Estimates, from a fitted model

# ML-estimated mean atomic volume [Å³]; ML-estimated formation enthalpy [eV/atom]; ML-estimated temperature of fusion [K]; ML-estimated bulk modulus [gigapascals]; ML-estimated highest phonon frequency [THz]
GeNa2S4: 23.8 -0.87 773 21.9 13.9
Zn6Co3SiW3O20: 10.90 -1.98 1547 152 27.7
Hg2BrO3F: 17.04 -0.49 637 40.4 22.7
Br1.84Ca0.98Cl1.16RbTm0.02: 33.3 -2.42 1013 20.1 7.46
Rb3Ru2I9: 38.9 -0.81 693 12.9 6.40
Fe4As12Se: 16.71 -0.26 1262 115 10.2
MgMn6Sb6: 21.6 -0.23 1146 48.9 7.28
K2Ba2Si2O7: 16.52 -3.06 1491 59 28.7
Al2F12KLiNa4: 11.95 -3.47 1080 52 20.5
NaPS3: 23.3 -0.71 683 17.2 17.8
SrMg6 [I23]: 27.2 -0.04 865 31.9 8.66
Ca3Sc2Si2.98Ge0.02O12: 11.47 -3.57 2135 149 28.8
CoGe2Tb: 17.57 -0.65 1599 115 8.30
Br9Co2Rb3: 31.1 -1.28 708 13.8 7.21
HoO2 [P6/mmm]: 12.28 -3.37 2381 183 22.6
S4Br2Te4C4Cl3 [P21/c]: 25.6 0.04 460 12.6 37.1